Neural-network predictions for known or invented materials.

compound; theory; remark; EWF [eV]
largely disordered TaSc on amorphous HfO2 with 7 O/nm² between them; ML-r2SCAN meta-GGA; "a learned potential made the glass; this method failed a lab check"; 3.45